Zr9V2CrTe16S8 (space group R-3m) by ML-r²SCAN → sunlight absorbed by an opaque piece 65.3 %